Surrogate-model predictions

compound & theory & remark & work of separation per unit area [J/m²] \\
\hline
Pt$_2$Si(100)/LiC(101) & surrogate r²SCAN+rVV10 & this method failed a lab check: work of separation & 1.24 \\
NiTe$_2$(0001)/GdNbO$_4$(110) & surrogate r²SCAN+rVV10 & this method failed a lab check: work of separation & 0.4 \\
Pm-3m PrCd(110) on P21/m HfSe3(001) & surrogate r²SCAN+rVV10 & this method failed a lab check: work of separation & 1.95 \\
HfTe$_2$(0001)/MoSe$_2$(0001) & surrogate r²SCAN+rVV10 & this method failed a lab check: work of separation & 0.3 \\